ML-r2SCAN gives Sc5Mg8Si8 (C2/m) a plasma frequency of 2.17 eV.
ML-r2SCAN gives Ca2ZrPt3Ga4 (P-4m2) a plasma frequency of 3.86 eV.